Machine-learning estimates, not calculations

{"formula": "Tc(10-10) on cubic CdS(110)", "xc": "ML-r2SCAN+rVV10", "remark": "this method failed a lab check: work of separation", "separation work [J m⁻²]": 2.01}
{"formula": "ZrTe(10-10) on HfGeTe4(010)", "xc": "ML-r2SCAN+rVV10", "remark": "this method failed a lab check: work of separation", "separation work [J m⁻²]": 0.27}
{"formula": "FeS2(100) on CdP2(100)", "xc": "ML-r2SCAN+rVV10", "separation work [J m⁻²]": 1.05}
{"formula": "Bi2O2Se(103) on SnS(100)", "xc": "ML-r2SCAN+rVV10", "separation work [J m⁻²]": 0.47}
{"formula": "Rh2P(110) on Bi2S3(100)", "xc": "ML-r2SCAN+rVV10", "remark": "this method failed a lab check: work of separation", "separation work [J m⁻²]": 1.09}
{"formula": "trigonal SiO2(10-11) on CsAu(110)", "xc": "ML-r2SCAN+rVV10", "separation work [J m⁻²]": 0.76}
{"formula": "Ni(100) on GaSb(100)", "xc": "ML-r2SCAN+rVV10", "remark": "this method failed a lab check: work of separation", "separation work [J m⁻²]": 2.62}
{"formula": "YZn(100) on monoclinic HfZrO4(001) [ferroelectric hafnia (100)]", "xc": "ML-r2SCAN+rVV10", "remark": "this method failed a lab check: work of separation", "separation work [J m⁻²]": 3.04}
{"formula": "ErMg(111) on cubic NbN(100)", "xc": "ML-r2SCAN+rVV10", "separation work [J m⁻²]": 2.51}
{"formula": "NbAu2(10-10) on NiSi2(110)", "xc": "ML-r2SCAN+rVV10", "separation work [J m⁻²]": 3.52}
{"formula": "Mo5Ge3(110) on LiI(110)", "xc": "ML-r2SCAN+rVV10", "remark": "this method failed a lab check: work of separation", "separation work [J m⁻²]": 0.7}
{"formula": "TaRu(101) on PrMg2(100)", "xc": "ML-r2SCAN+rVV10", "separation work [J m⁻²]": 2.86}
{"formula": "ZrSi2(010) on AgTcO4(001)", "xc": "ML-r2SCAN+rVV10", "remark": "this method failed a lab check: work of separation", "separation work [J m⁻²]": 2.9}
{"formula": "I-43m Pd16S7(110) on F-43m YNiSb(110)", "xc": "ML-r2SCAN+rVV10", "remark": "this method failed a lab check: work of separation", "separation work [J m⁻²]": 2.82}
{"formula": "Pm-3m NdZn(100) on Pcca BiGaO3(100)", "xc": "ML-r2SCAN+rVV10", "remark": "this method failed a lab check: work of separation", "separation work [J m⁻²]": 3.11}
{"formula": "RbLaO2(10-14) on Cu2ZnSnS4(001)", "xc": "ML-r2SCAN+rVV10", "separation work [J m⁻²]": 1.15}
{"formula": "Sr3P2O8(01-12) on NaBr(110)", "xc": "ML-r2SCAN+rVV10", "separation work [J m⁻²]": 0.48}
{"formula": "ThCl4(001) on Cs2HgO2(001)", "xc": "ML-r2SCAN+rVV10", "separation work [J m⁻²]": 0.27}
{"formula": "Ce(001)/Re-terminated ReB2(0001) stack", "xc": "ML-r2SCAN+rVV10", "remark": "this method has passed no lab check, and failed one on pairs that react", "ideal work of separation (W_sep) [J m⁻²]": 3.79}
{"formula": "Pa-3 PdAs2(110) on Fd-3m ZnGa2O4(110)", "xc": "ML-r2SCAN+rVV10", "remark": "this method failed a lab check: work of separation", "separation work [J m⁻²]": 1.16}
{"formula": "Nb5Se4(110) on Ca2ZnN2(001)", "xc": "ML-r2SCAN+rVV10", "remark": "this method failed a lab check: work of separation", "separation work [J m⁻²]": 1.21}
{"formula": "Pnma Ir2Si(010) on P3121 Te(10-10)", "xc": "ML-r2SCAN+rVV10", "remark": "this method failed a lab check: work of separation", "separation work [J m⁻²]": 1.95}
{"formula": "Fm-3m Ir(110) on P4132 Mo3Al2C(110)", "xc": "ML-r2SCAN+rVV10", "separation work [J m⁻²]": 5.79}
{"formula": "monoclinic HfO2(10-1) on BaPbO3(001)", "xc": "ML-r2SCAN+rVV10", "separation work [J m⁻²]": 2.07}
{"formula": "Fd-3m LuIr2(100) on Pm-3m ErMg(100)", "xc": "ML-r2SCAN+rVV10", "separation work [J m⁻²]": 4.21}
{"formula": "Os(0001) on ErMg(100)", "xc": "ML-r2SCAN+rVV10", "separation work [J m⁻²]": 3.84}
{"formula": "MoP(10-10) on CuS(0001)", "xc": "ML-r2SCAN+rVV10", "separation work [J m⁻²]": 1.63}
{"formula": "P4/mmm MnIr(110) on I4/mcm Ta2Si(211)", "xc": "ML-r2SCAN+rVV10", "separation work [J m⁻²]": 4.59}
{"formula": "Al(110) on OsP2(001)", "xc": "ML-r2SCAN+rVV10", "remark": "this method failed a lab check: work of separation", "separation work [J m⁻²]": 2.64}
{"formula": "Pm-3m NdCd(111) on I4/mmm ZrH2(101)", "xc": "ML-r2SCAN+rVV10", "separation work [J m⁻²]": 1.72}
{"formula": "Cu(111) on ZnO(11−20) (wurtzite structure)", "xc": "ML-r2SCAN+rVV10", "remark": "this method failed a lab check: a work of adhesion's change between two substrates", "ideal work of separation (W_sep) [J m⁻²]": 1.41}
{"formula": "ZnWO4(110) on MoSe2(0001)", "xc": "ML-r2SCAN+rVV10", "separation work [J m⁻²]": 0.43}